## Hf0.8Ti0.11Al0.09O1.955 glass
ML-r2SCAN+rVV10 results
remark: a learned potential made the glass
Young's modulus (Y): 149 GPa

## Mg3La on AlP(110)
ML-DFT (r2SCAN) results
interface energy E_int: -0.3 J m⁻²

## Ga2SiO5 (space group P2_1/c, no. 14)
ML-DFT (r2SCAN) results
ε∞: 3.2

## HfFePtGa (space group I-4m2)
ML-DFT (r2SCAN) results
E_form: -0.6 eV/atom

## amorphous Zn89B11 oxynitride with 25% N
ML-r2SCAN+rVV10 results
remark: a learned potential made the glass
formation energy E_f: -1.3 eV/atom

## Na2HTeSO5F3 (space group P2_1/c, no. 14)
ML-DFT (r2SCAN) results
hole eff. mass: 14 m_e

## LaScO3/BiGa0.75In0.25O3 on BaZr0.25Ti0.75O3(001)
an ML model of a dielectric-dependent hybrid with spin–orbit coupling results
remark: this method failed a lab check
conduction band offset of BiGa0.75In0.25O3 with respect to LaScO3: -2.0 eV

## RbTc3S2 (space group Imma, no. 74)
ML-r2SCAN, from the Fermi surface results
⟨ħω_p⟩: 2.6 eV

## AlAs/In0.125Al0.875As0.6875P0.3125 on GaAs(001)
ML-HSE06 with spin–orbit coupling results
remark: this method failed a lab check
conduction band offset of In0.125Al0.875As0.6875P0.3125 with respect to AlAs: 0.0 eV

## Ag4HgSi2Se7 (space group Cc, no. 9)
ML-DFT (r2SCAN) results
hole eff. mass: 1.4 m_e

## TiSiOxNy glass (Ti:Si = 55:45, O:N = 73:27)
ML-DFT (r2SCAN) results
remark: a learned potential made the glass
predicted gap with tail states: 2.0 eV

## MgLa2Te4 (space group I-42d, no. 122)
ML-r2SCAN+rVV10 results
remark: without LO-TO splitting
highest-frequency Γ mode without LO–TO splitting: 210 cm^-1

## ZnSe(001)/Pd2As interface
ML-DFT (r2SCAN) results
interface energy E_int: 0.9 J m⁻²

## NiTi3 gate on a-HfO2
ML-DFT (r2SCAN) results
remark: a learned potential made the glass
W_sep (unrelaxed): 3.8 J m⁻²

## amorphous Si56Ti35Bi9 oxide
ML-DFT (r2SCAN) results
remark: a learned potential made the glass
static relative permittivity εr: 9

## MgGa2TiN4 (space group I-4), (100) surface
ML-DFT (r2SCAN) results
E_surf: 2.4 J m⁻²